{"formula": "interface of LaAlO3 with CaGeO3 on a (001) BaZr0.5Ti0.5O3 substrate", "xc": "an ML model of a dielectric-dependent hybrid+SOC", "remark": "this method failed a lab check", "valence band discontinuity ΔE_v (positive if higher in LaAlO3) [eV]": 0.16}
{"formula": "a-Ge85Te15", "xc": "ML-r²SCAN+rVV10", "remark": "a learned potential made the glass", "E [GPa]": 61}